Surrogate-model predictions

When Cmcm DyCl3(021) on F-43m ZnS(110) is calculated with ML-r2SCAN+rVV10, the interface separation energy is 0.3 J m-2. We ran ML-r2SCAN+rVV10 on Fd-3m NdPt2 (111) on P-1 Te3SeO8 (001) (remark: this method failed a lab check: work of separation) and found that its interface separation energy is 2.9 J m-2. When Fm-3m TiN (100) on C2/m AlNbO4 (110) is calculated with ML-r2SCAN+rVV10 (remark: this method failed a lab check: work of separation), the interface separation energy is 1.2 J m-2. When P63/mmc Cr2AlC (0001) on Pm-3m YMg (110) is calculated with ML-r2SCAN+rVV10, the interface separation energy is 3.4 J m-2. We ran ML-r2SCAN+rVV10 on Pm-3m YbIn(110) on Pm-3m ScPt3(100) and found that its interface separation energy is 3.7 J m-2. When I41/amd Zr9S2 (001) on P41212 SiO2 (001) is calculated with ML-r2SCAN+rVV10 (remark: this method failed a lab check: work of separation), the interface separation energy is 3.2 J m-2. When Fm-3m HoTe (100) on P6/mmm NbAu2 (11-20) is calculated with ML-r2SCAN+rVV10, the interface separation energy is 2.1 J m-2. When Fd-3m LaRh2 (111) on Pm-3m SrHg (100) is calculated with ML-r2SCAN+rVV10, the interface separation energy is 2.1 J m-2.